Surrogate-model predictions

ferroelectric orthorhombic hafnium(IV) oxide, S_{O}–Ti_{Hf} by ML-predicted hybrid DFT (HSE06) (remark: shallow levels aren't counted) => (2+/0) charge transition level above the VBM 2.1 eV